Machine-learning estimates, not calculations

| crystal | system | functional | remark | result |
|---|---|---|---|---|
| w-AlN | complex of a Be_Al substitution and a Fe atom occupying an Al site | ML-estimated HSE06 | shallow levels aren't counted | energy of the -1/-2 transition above the valence band top 3.94 eV |
| antiferrodistortive SrTiO3 | complex of magnesium replacing a titanium atom and scandium on the titanium site | estimated HSE06 | shallow levels aren't counted | 0/-1 level relative to the VBM 0.52 eV |